# Estimates from a network trained on simulations for real and hypothetical materials

We ran ML-DFT-r2SCAN on amorphous Ti56Cu44 oxide (remark: a learned potential made the glass) and found that its static relative permittivity is 25.1.
We ran ML-r2SCAN with HSE06 band edges on a substitutional Pb impurity at the Bi site (Pb_Bi) in Bi7Ta3O18 (space group P1) (at the allowed chemical potentials that minimize its formation energy) (remark: further charges may be stable) and found that its E_form (E_F at midgap) is 0.02 eV.
When AuIn2(111)/monolayer GaS is calculated with ML-r2SCAN+rVV10, the ideal work of separation (unrelaxed) is 0.28 J m-2.
We ran ML-r2SCAN+rVV10 on a stack of two SnI4O12 monolayers (remark: this method failed a lab check) and found that its work of adhesion is 0.732 J m-2.